Estimated by a model fitted to DFT

ML-estimated HSE06 predicts that a complex of S in place of one O atom and substitutional Sr on the In sublattice in bixbyite In2O3 (space group Ia-3) has a binding energy with pair and constituents neutral of 1.14 eV.
estimated HSE06 gives the 1NN complex of Al at a site normally held by Zn with As on the Zn sublattice in zinc-blende ZnS (space group F-43m) a defect-pair binding energy for Al_Zn(+1) + As_Zn(+1) → Al_Zn–As_Zn(+2) of -0.26 eV.
ML-predicted HSE06 predicts that B substituting for Ga adjacent to Mn occupying one Ga site in zinc-blende GaAs has a pair binding energy for a Fermi level at the valence band's top of 0.01 eV.
ML-HSE06 gives the Cu-on-B substitution as a nearest neighbour of Si at a site normally held by B in cubic BN (remark: shallow levels aren't counted) a thermodynamic 0/-1 level above the valence band of 2.47 eV.
ML-HSE06 gives aluminum at a silicon site next to a Sn_Si substitution in 4H-SiC a charge-conserving binding energy for Al_Si(-1) + Sn_Si(0) → Al_Si–Sn_Si(-1) of -0.04 eV.
ML-HSE06 gives the La_Hf-Y_Si complex in hafnon, HfSiO4 a binding energy (positive if they attract) (Fermi level at the conduction band's bottom) of -0.28 eV.
ML-HSE06 predicts that Mo on Ga's site next to Mo on Ga's site in β-Ga2O3 (space group C2/m) (remark: shallow levels aren't counted) has a transition level above valence band (+3/+2) of 1.71 eV.
estimated HSE06 predicts that the In_Zr-O_i complex in HfZrO4 (space group Pc) (an ordered alloy) (remark: shallow levels aren't counted) has a transition level above valence band (+1/-1) of 1.21 eV.
ML-predicted HSE06 gives Ba on Al's site next to Mg on Al's site in θ-Al2O3 (space group C2/m) a complex binding energy for total charge +1 of 0.8 eV.
ML-estimated HSE gives Al substituting for Zr paired with interstitial vanadium in baddeleyite (zirconium oxide) a binding energy (positive if they attract) (between neutral defects) of 4.14 eV.
ML-estimated HSE06 predicts that a complex of one C atom in an interstitial position and the Mn_Al substitutional defect at nearest-neighbour separation in wurtzite AlN (space group P63mc) has a binding energy evaluated at mid-gap of 1.29 eV.
estimated HSE06 predicts that As on In's site next to interstitial O in zinc-blende InP (remark: shallow levels aren't counted) has a charge transition level (+2/+1) below the conduction band minimum of 0.75 eV.
estimated HSE06 predicts that Mg replacing a Ga atom next to interstitial O in zinc-blende GaP has a binding energy (positive if they attract) (Mg_Ga(-1) + O_i(0) → Mg_Ga–O_i(-1)) of 0.29 eV.
ML-estimated HSE06 gives a nearest-neighbor pair of a Sn atom occupying a La site and B on the La site in A-La2O3 a binding energy (positive if they attract) (B_La(+2) + Sn_La(+1) → B_La–Sn_La(+3)) of 0.52 eV.
surrogate HSE06 gives Sr at a Mo site paired with an O_i interstitial in bulk 2H-MoS2 (remark: shallow levels aren't counted) a 0/-1 level, VBM-referenced of 0.56 eV.
ML-HSE06 gives the Fe_i-N_i complex in C (space group Fd-3m) (remark: shallow levels aren't counted) a thermodynamic 0/-1 level above the valence band of 5.22 eV.
estimated HSE06 gives arsenic substituting for oxygen paired with an extra, interstitial cobalt atom in anatase TiO2 (remark: shallow levels aren't counted) a transition level above valence band (+6/+4) of 2.04 eV.
ML-predicted HSE06 predicts that Br on the N sublattice and an interstitial Li atom side by side in β-Si3N4 has a binding energy (positive if they attract) (Fermi level at mid-gap) of -0.18 eV.
surrogate HSE06 predicts that the Be interstitial and interstitial K on neighbouring sites in Si2N2O (space group Cmc21) (remark: shallow levels aren't counted) has a depth of the +3/+1 level below the CBM of 3.67 eV.
ML-estimated HSE06 gives the 1NN complex of the Si_Ga substitutional defect with a single Ta atom replacing Ga in wurtzite GaN a binding energy (positive if they attract) (Si_Ga(+1) + Ta_Ga(+1) → Si_Ga–Ta_Ga(+2)) of -0.35 eV.
ML-estimated HSE06 gives Ca on W's site next to P on W's site in bulk 2H-WS2 (remark: shallow levels aren't counted) a position of the -2/-3 level above the VBM of 1.39 eV.
ML-predicted HSE06 gives Ta on the Cu sublattice directly beside Ga on the Cu sublattice in cuprite (Cu2O) a binding energy of the neutral pair of -0.14 eV.
surrogate HSE06 predicts that the Co_i-Na_i pair in silicon (remark: shallow levels aren't counted) has a ε(+1/0) − E_V of 1.02 eV.
ML-predicted HSE06 predicts that B substituting for Y paired with Sb replacing an Y atom in C-type Y2O3 has an energy released by the reaction B_Y(-2) + Sb_Y(-2) → B_Y–Sb_Y(-4) of 0.41 eV.
estimated HSE06 gives an interstitial Mn atom paired with Ge occupying one La site at nearest-neighbour distance in rhombohedral LaAlO3 (space group R-3c) a complex binding energy with E_F at the conduction band's bottom of 1.37 eV.
ML-DFT-HSE06 gives vanadium interstitial migration in fluorite-type CaF₂ (space group No. 225) (charge state +2) a migration barrier of 2.23 eV.
estimated HSE06 predicts that a complex of Sn in place of one Hf atom and a Cr_i interstitial in monoclinic HfO2 has a fixed-charge binding energy (q = +3) of 0.22 eV.
ML-predicted HSE06 predicts that a complex of a Ga atom occupying an O site and Zr at a Ga site in crystalline InGaZnO4, with Ga and Zn ordered in rows (remark: shallow levels aren't counted) has a transition level above valence band (+1/0) of 2.09 eV.
ML-predicted HSE06 predicts that interstitial O beside La in place of one Zr atom in zircon, ZrSiO4 has a binding energy (positive if they attract) (La_Zr(-1) + O_i(-2) → La_Zr–O_i(-3)) of -0.33 eV.
surrogate HSE06 gives substitutional Ga on the O site in the first coordination shell of the Ag_Ge substitutional defect in quartz-type GeO2 a binding energy (positive if they attract) (Ag_Ge(-1) + Ga_O(+1) → Ag_Ge–Ga_O(0)) of 5.18 eV.
estimated HSE06 gives a complex of a vacant Ge site and an interstitial K atom at nearest-neighbour separation in alpha-Ge a pair binding energy (v_Ge(-4) + K_i(+1) → v_Ge–K_i(-3)) of 1.6 eV.
estimated HSE06 gives the C_O-La_Ce complex in ceria (CeO2) (space group Fm-3m) a defect-pair binding energy for C_O(0) + La_Ce(-1) → C_O–La_Ce(-1) of 0.4 eV.